Output of a DFT surrogate for real and hypothetical materials:

With ML-r2SCAN+rVV10, we obtain for MgBrO4·3H2O [P63mc] (remark: without LO-TO splitting) an ω_max(Γ) of 3775 1/cm. Calculations on a neutral O vacancy in Zn2Zr5O12 [P-1] (O-rich) with ML-DFT-r2SCAN yield an energy of formation of 5.2 eV. With ML-DFT-r2SCAN, we obtain for a dilute Ru solute in W [Pm-3n] a solution energy relative to the elemental solute of 0.1 eV. Calculations on a H interstitial defect (H(i)) in trigonal In2TeO6 [P321, trigonal] (in the growth that favours it most) with ML-r2SCAN with HSE06 band edges (remark: further charges may be stable) yield a defect formation energy at mid-gap of -0.6 eV. With ML-DFT-r2SCAN, we obtain for triclinic In6Sr12GeP16 [P-1, triclinic] a r2SCAN high-frequency relative permittivity of 8. With ML-DFT-r2SCAN, we obtain for the CdSe (10-10)/YGa6 interface a γ_int of -0.4 J/m2. With ML-r2SCAN+rVV10 on a learned potential's paths, we obtain for migration of the Mg interstitial in cubic MgSe [Fm-3m, cubic] (ion charge: 2, path: the easiest) a migration energy of 0.5 eV. With ML-DFT-r2SCAN, we obtain for the (110) surface of SiO(SO4) [C2/c] an ionization potential of 9.7 eV. With ML-r2SCAN with HSE06 band edges, we obtain for a B dopant on an O site (B(O)) in orthorhombic Al4BaO7 [Pnma, orthorhombic] (in the growth that favours it most) (remark: further charges may be stable) a defect formation energy at mid-gap of 3.1 eV. With ML-DFT-r2SCAN, we obtain for the (001) tetragonal Pt3Fe2In3 surface [I-4m2, tetragonal] a surface formation energy of 1.0 J/m2. Calculations on non-crystalline BaO-TiO2-ZrO2-Al2O3 (molar ratio 47.1:26.2:22:4.7) with ML-DFT-r2SCAN (remark: a learned potential made the glass) yield a zero-frequency dielectric constant of 16. With ML-DFT-r2SCAN, we obtain for a crystalline Ir3In gate on HfSiO4 (remark: a learned potential made the glass; this method failed a lab check) an effective workfunction Φ_eff of 5.0 eV. Calculations on the (211) surface of SrPtSn2Si [I4mm] with an ML model of the study of adsorption in HSE06+D4 (starting from r2SCAN's structures) yield a ΔE_ads(OH) at the HSE06-D4 level of -1.2 eV. With an ML model of the study of a defect (r2SCAN, against HSE06's band edges, with one trapped carrier's self-interaction removed), we obtain for a Bi dopant on a Ti site (Bi(Ti)) in tetragonal TiCaO3 [P4mm, tetragonal] (remark: further charges may be stable) a mid-gap defect formation energy in the most favourable chemical-potential limit of 1.3 eV. With ML-r2SCANh, we obtain for Ba2CuSeO6 [I4/mmm] an estimated E_gap of 1.8 eV. With ML-r2SCAN+rVV10, we obtain for monolayer ZrS3/Al (110) an energy per unit area to separate the interface into unrelaxed slabs of 1.4 J/m2.